Estimates for ideal, clean interfaces

[ML-predicted r²SCAN+rVV10] P63/mmc Be(0001) on C2/c BiVO4(110) (remark: this method failed a lab check: work of separation): work of separation W_sep = 0.96 J/m2
[ML-predicted r²SCAN+rVV10] Pm-3m Ti3AlC(100) on Im-3m Ir3Ge7(110): work of separation W_sep = 2.91 J/m2